Estimates, from a fitted model

# ML-estimated bandgap [eV]; ML-estimated Debye temperature [K]; ML-estimated formation enthalpy [eV/atom]; ML-estimated incompressibility [GPa]; ML-estimated thermal expansion coefficient α [10⁻⁶/K]
V2S2O3: 1.00 329 -1.79 35.8 14
Cu2SnHgSO3: 1.11 254 -0.85 88 9
AgMnBiO6: 1.04 261 -0.93 87 12
HgAuS2Cl: 2.19 139 -0.29 27.7 22
Al0.99Ga0.02As0.01P0.98: 2.45 522 -0.79 88 3.6
Sr2ScAlO5: 5.59 503 -3.49 121 10
Br7CsEr2: 5.08 124 -2.17 14.1 30
Li3TeHS4: 2.31 241 -0.76 19.9 24
Mg2ZnSb2H2O9: 3.96 536 -1.97 128 10
AlTeBiCl2F2: 2.19 186 -1.87 27.1 18
ordered Zn0.75Hg0.25S: 2.41 271 -0.81 72 6.6
BaCu2Te4Ge: 0.85 193 -0.60 36.0 14
AlZnBiO4: 3.01 379 -2.16 93 8
Cu4.85Ag0.15Si2S7: 2.25 338 -0.54 92 9
SrLa2Sn3O10: 4.18 482 -2.79 170 9
K6Ta1.17Nb2.83S25: 1.95 213 -0.91 19.4 26